Properties predicted by machine learning for real and hypothetical materials (not calculations)

When sodium bismuth sulfide (NaBiS2) (R-3m) is calculated with ML-r2SCAN, the predicted minimum direct band gap is 2.02 eV.

We ran ML-r²SCAN+rVV10 and r²SCAN on copper zirconium sulfide (Cu2ZrS3) (C2/m) and found that its Fröhlich electron-phonon coupling parameter for holes is 0.82.

We ran ML-HSE06 on rubidium lutetium vanadium chloride (RbLuVCl6) (Immm) and found that its predicted minimum direct band gap is 4.18 eV.

We ran ML-HSE06+SOC on the GeSn (Sn fraction 0.125)/SiGe (Ge fraction 0.75) interface, strained to Si0.75Ge0.25 (001) and found that its predicted energy gap of the first layer is 0.244 eV.

When Pd(001) on top of C-terminated antiperovskite-type Ti3AlC(111) is calculated with ML-r²SCAN+rVV10, the film–substrate separation is 1.28 Å.

When BiSnTe (P21/c) (at 300 K) is calculated with ML-r2SCAN, the lattice thermal diffusivity αL is 1.29 mm²/s.

We ran ML-r²SCAN+rVV10 on F-43m BP(110) on Ia-3 AgSbF6(100) and found that its minimum distance across the interface d_min is 1.62 Å.

We ran ML-r2SCAN on intermetallic Ni3Ga (I4/mcm) and found that its imaginary dielectric function ε2 (interband only) at 3 eV is 9.3.

When La2ZrNi9 (R-3m) is calculated with ML-r2SCAN, the avg. Im ε_inter for λ from 800 to 2500 nm is 53.1.

We ran ML-r2SCAN on intermetallic La3CdMg2 (P4mm) and found that its stiffness coefficient c12 is 27 GPa.

When YSc3Zn2 (Pmc21) is calculated with ML-r2SCAN (remark: probably metallic, and in good metals electrons carry most of the heat), the κL,min is 0.772 W m-1 K-1.

When BaSr7Ca3Zn2Au4 (Cm) is calculated with ML-r2SCAN, the stiffness coefficient c66 is 11.1 GPa.

We ran ML-r2SCAN on W2GaC (R3m) and found that its lowest plasma frequency ωp is 3.85 eV.

When Sr2PtRuO6 (C2/m) is calculated with ML-r2SCAN, the spin polarisation of the current is -16 %.

We ran ML-r²SCAN+rVV10 on NaInAg2I4Cl4 (P-1) and found that its electron mass parallel to the c-axis is 1.19 m_e.

When yttrium bismuth indium oxide (YBi2InO6) (P2_1/c) (for T = 300 K) is calculated with ML-r2SCAN, the frequency ω at which the normalized cumulative κL reaches 90% is 169 cm^-1.